Estimates for ideal, clean interfaces

According to ML-estimated r2SCAN+rVV10, CoSi2(111) on top of Nb3S4(11-20) has a work of separation W_sep of 1.14 J/m2.
According to ML-estimated r2SCAN+rVV10, P-31c Ti3O(0001) on Pm-3m HoTl(100) has a work of separation W_sep of 3.3 J/m2.
According to ML-estimated r2SCAN+rVV10, Pm-3n V3Sb(110) on P-4m2 AlGaAs2(112) [zincblende (110)] (remark: this method failed a lab check: work of separation) has a work of separation W_sep of 3.51 J/m2.
According to ML-estimated r2SCAN+rVV10, Pnma FeB(001) on P-4m2 AlInP2(100) [zincblende (110)] (remark: this method failed a lab check: work of separation) has a work of separation W_sep of 1.88 J/m2.
At the ML-estimated r2SCAN+rVV10 level, LaSb(100) on top of cubic TaN(100) shows a work of separation W_sep of 1.32 J/m2.
At the ML-estimated r2SCAN+rVV10 level, Zr5Al3C(10-11) on top of AlInAs2(112) [zincblende (110)] (remark: this method failed a lab check: work of separation) shows a work of separation W_sep of 2.05 J/m2.
At the ML-estimated r2SCAN+rVV10 level, P42/mnm TaO2(100) on P3221 SiO2(10-11) (remark: this method failed a lab check: work of separation) shows a work of separation W_sep of 2.45 J/m2.
According to ML-estimated r2SCAN+rVV10, I-42d SiO2(101) on Pnnm CaBr2(110) has a work of separation W_sep of 1.51 J/m2.
According to ML-estimated r2SCAN+rVV10, I4/m Ti4O5(101) on P4/mbm Hf3Si2(110) has a work of separation W_sep of 3.75 J/m2.
According to ML-estimated r2SCAN+rVV10, Cu(111) on top of Ti2GaC(0001) has a work of separation W_sep of 4.25 J/m2.
According to ML-estimated r2SCAN+rVV10, GeSe(100) on top of FeF2(101) has a work of separation W_sep of 0.47 J/m2.
At the ML-estimated r2SCAN+rVV10 level, Fm-3m Cu(100) on Pnma ThS2(001) (remark: this method failed a lab check: work of separation) shows a work of separation W_sep of 1.53 J/m2.
According to ML-estimated r2SCAN+rVV10, RuGe(110) on top of CdF2(110) has a work of separation W_sep of 0.81 J/m2.
At the ML-estimated r2SCAN+rVV10 level, Pm-3m TmTl(110) on Pm-3m Ba3SnO(100) shows a work of separation W_sep of 1.38 J/m2.
According to ML-estimated r2SCAN+rVV10, Hf3Si2(110) on top of NbIr(101) has a work of separation W_sep of 4.58 J/m2.
According to ML-estimated r2SCAN+rVV10, Pm-3m VIr3(110) on P63/mmc K3Sb(0001) (remark: this method failed a lab check: work of separation) has a work of separation W_sep of 1.56 J/m2.